ML-DFT-r2SCAN predicts that the (11-2) surface of PtMg (C2/m) has an E_vac − EF of 4.3 eV.

ML-DFT-r2SCAN gives NiCu2Sc3 (P4/mmm, no. 123) an E_f of -0.3 eV per atom.

ML-DFT-r2SCAN predicts that YPtAl5 (P4/mmm, no. 123) has a bulk modulus K of 102 GPa.

an ML model of a dielectric-dependent hybrid with spin–orbit coupling gives β-Al1.25Ga0.75O3/β-In0.5Ga1.5O3 on β-Al1.25In0.25Ga0.5O3(−201) (remark: this method failed a lab check) an Ec(second layer) - Ec(first layer) of -1.3 eV.

ML-DFT-r2SCAN predicts that the neutral Va_O defect in V5Sb3O12 (R3, no. 146) (O-rich) has an E_f of 4.3 eV.

ML-DFT-r2SCAN gives MnSn2Sb3 (Cc, no. 9) a bulk modulus K of 42 GPa.

ML-r2SCAN+rVV10 with HSE06 band edges gives ZrOS(100) (P213) covered by ScPt3(110) (Pm-3m) (remark: this method failed a lab check) an Ec − EF at the interface of 1.3 eV.

ML-r2SCAN+rVV10 with HSE06 band edges predicts that the Ta(111)/single-layer Bi2Te3 contact (remark: this method failed a lab check) has an Ec − EF at the interface of -0.6 eV.

ML-HSE06 with spin–orbit coupling predicts that the junction between In0.5Ga0.5Sb and Al0.125Ga0.875Sb (substrate: GaSb(001)) (remark: this method failed a lab check) has an Ev(first layer) - Ev(second layer) of 0.2 eV.

ML-DFT-r2SCAN gives BiGeAuO4 (Pmc21, no. 26) an elastic shear modulus of 28 GPa.

ML-DFT-r2SCAN gives La2Mg4NiRh (Pm) an estimated band-gap energy of 0.0 eV.

ML-r2SCAN+rVV10 with HSE06 band edges gives the Ru(10-11)/single-layer InSe contact (remark: this method failed a lab check) an Ec − EF at the interface of 1.0 eV.

ML-BEEF-vdW, on RPBE's structures predicts that the AgPS3 (2-1-13) surface (R3, no. 146) has a N adsorption energy (BEEF-vdW) of 1.6 eV.

ML-r2SCAN+rVV10 predicts that In0.58Lu0.3As0.12 amorphous alloy (remark: a learned potential made the glass) has a Young's modulus of elasticity of 56 GPa.

ML-r2SCAN+rVV10 predicts that the neutral v_Zn defect in Zn4As2O (I4/mmm, no. 139) (Zn-rich) has an E_f of 0.6 eV.

ML-DFT-r2SCAN predicts that Ba21Sc2Zn3Pt10 (P63mc, no. 186) has an estimated band-gap energy of 0.0 eV.